Machine-learning estimates, not calculations

According to surrogate DFT-r2SCAN, S migration by the vacancy mechanism in Ti (P63/mmc) (hcp, on Ti's site, paired with a vacancy of Ti) has a migration barrier of 1.14 eV.

At the ML-DFT-HSE06 level, Sr on Hf's site next to W on Hf's site in HfO2 (Pca21) (remark: shallow levels aren't counted) shows a transition level above valence band (-3/-5) of 5.43 eV.

According to ML-DFT-r2SCAN, S migration by the interstitial mechanism in Y3Al5O12 (Ia-3d) (garnet, charge -2) has a migration barrier of 1.21 eV.

According to ML-predicted DFT-HSE06, a Ti<sub>Ga</sub>-Li<sub>i</sub> pair in hexagonal gallium nitride has a binding energy (positive if they attract) (Ti_Ga(+1) + Li_i(+1) → Ti_Ga–Li_i(+2)) of -0.38 eV.

According to ML-predicted DFT-HSE06, an I<sub>Si</sub>-W<sub>Si</sub> pair in 4H-silicon carbide (remark: shallow levels aren't counted) has a transition level above valence band (+5/+4) of 0.09 eV.

At the surrogate DFT-HSE06 level, Ba on Al's site next to Hf on Al's site in wurtzite AlN (P63mc) shows a binding energy (positive if they attract) (between neutral defects) of 4.12 eV.

At the ML-predicted DFT-HSE06 level, C on O's site next to S on O's site in MgO (Fm-3m) (remark: shallow levels aren't counted) shows a transition level above valence band (-1/-2) of 4.35 eV.

At the ML-estimated DFT-HSE06 level, an As<sub>Si</sub>-La<sub>Si</sub> pair in sinoite (disilicon dinitride oxide) (remark: shallow levels aren't counted) shows a transition level above valence band (0/-2) of 4.5 eV.

At the ML-predicted DFT-HSE06 level, an In<sub>Ga</sub>-Nb<sub>Ga</sub> pair in cubic gallium arsenide shows a binding energy (positive if they attract) (In_Ga(0) + Nb_Ga(0) → In_Ga–Nb_Ga(0)) of 0.06 eV.

According to ML-DFT-HSE06, Fe on Mo's site next to interstitial H in 2H-MoS2 (P63/mmc) has a binding energy (positive if they attract) (Fermi level at mid-gap) of 0.08 eV.

According to estimated DFT-HSE06, a Ge<sub>Al</sub>-N<sub>i</sub> pair in alpha-aluminum oxide (R-3c) has a binding energy (positive if they attract) (Fermi level at the conduction band's bottom) of -0.4 eV.

According to ML-predicted DFT-HSE06, a Be<sub>B</sub>-Ga<sub>B</sub> pair in h-boron nitride (P6<sub>3</sub>/mmc) has a binding energy (positive if they attract) (Fermi level at the valence band's top) of 0.46 eV.

According to surrogate DFT-HSE06, a C<sub>Y</sub>-Co<sub>i</sub> pair in cubic yttria (remark: shallow levels aren't counted) has a transition level above valence band (+4/+3) of 0.96 eV.

According to ML-estimated DFT-HSE06, Ag on Si's site next to S on Si's site in diamond cubic Si (Fd-3m) has a binding energy (positive if they attract) (Fermi level at the valence band's top) of 1.26 eV.

According to ML-DFT-HSE06, an Al<sub>Ga</sub>-O<sub>P</sub> pair in cubic gallium phosphide (remark: shallow levels aren't counted) has a transition level above valence band (+1/-1) of 1.36 eV.

At the ML-predicted DFT-HSE06 level, a Bi<sub>Ge</sub>-Li<sub>i</sub> pair in diamond-cubic germanium shows a binding energy (positive if they attract) (Bi_Ge(+1) + Li_i(+1) + 2 e⁻ → Bi_Ge–Li_i(0)) of 0.06 eV.

According to estimated DFT-HSE06, an Ag<sub>Zn</sub>-I<sub>O</sub> pair in wurtzite zinc oxide has a binding energy (positive if they attract) (Ag_Zn(+1) + I_O(+2) → Ag_Zn–I_O(+3)) of 0.78 eV.

At the ML-DFT-HSE06 level, a Hf<sub>W</sub>-Ti<sub>W</sub> pair in 2H-tungsten diselenide shows a binding energy (positive if they attract) (Hf_W(-1) + Ti_W(-1) → Hf_W–Ti_W(-2)) of -0.13 eV.

At the ML-DFT-HSE06 level, a Ge<sub>Ga</sub>-Na<sub>i</sub> pair in cubic gallium antimonide shows a binding energy (positive if they attract) (Fermi level at the valence band's top) of -0.25 eV.

At the estimated DFT-HSE06 level, Hf on B's site next to Hf on B's site in cubic BAs (F-43m) shows a binding energy (positive if they attract) (Hf_B(+1) + Hf_B(+1) → Hf_B–Hf_B(+2)) of -0.37 eV.

At the ML-predicted DFT-HSE06 level, vacancy-assisted diffusion of substitutional Hf on Ca sites in fluorite-type calcium fluoride (-2 charge state) shows a migration barrier of 2.48 eV.

According to ML-DFT-HSE06, an I<sub>O</sub>-H<sub>i</sub> pair in low quartz (silica) has a binding energy (positive if they attract) (I_O(0) + H_i(-1) → I_O–H_i(-1)) of 0.75 eV.

According to ML-estimated DFT-r2SCAN, vacancy-assisted diffusion of substitutional F on Au sites in fcc gold has a migration barrier of 0.44 eV.

At the ML-DFT-HSE06 level, a N<sub>O</sub>-Cr<sub>i</sub> pair in monoclinic zirconium dioxide (P2<sub>1</sub>/c) shows a binding energy (positive if they attract) (N_O(+5) + Cr_i(+3) → N_O–Cr_i(+8)) of -1.91 eV.

At the ML-DFT-r2SCAN level, Sn interstitial migration in rutile titanium dioxide (neutral) shows a migration barrier of 1.24 eV.

According to estimated DFT-HSE06, a P<sub>N</sub>-Zr<sub>Si</sub> pair in β-silicon nitride has a binding energy (positive if they attract) (between neutral defects) of -0.17 eV.

According to ML-estimated DFT-r2SCAN, Ta interstitial migration in hexagonal lanthana (+5 charge state) has a migration barrier of 1.83 eV.

At the ML-DFT-HSE06 level, N on O's site next to interstitial Mn in α-quartz GeO2 (P3121) shows a binding energy (positive if they attract) (Fermi level at mid-gap) of 1.93 eV.

At the estimated DFT-HSE06 level, a P<sub>O</sub>-Ti<sub>Al</sub> pair in rhombohedral perovskite LAO shows a binding energy (positive if they attract) (P_O(+3) + Ti_Al(+1) → P_O–Ti_Al(+4)) of -0.19 eV.

According to ML-estimated DFT-HSE06, a Nb<sub>Al</sub>-Zr<sub>Al</sub> pair in zinc blende aluminum arsenide has a binding energy (positive if they attract) (Nb_Al(0) + Zr_Al(+1) → Nb_Al–Zr_Al(+1)) of 0.29 eV.

At the ML-estimated DFT-r2SCAN level, vacancy-assisted diffusion of substitutional La on Cd sites in zinc blende cadmium telluride (-1 charge state) shows a migration barrier of 1.43 eV.

At the ML-estimated DFT-r2SCAN level, Cr migration by the interstitial mechanism in WS2 (P63/mmc) (bulk 2H, charge +2) shows a migration barrier of 0.98 eV.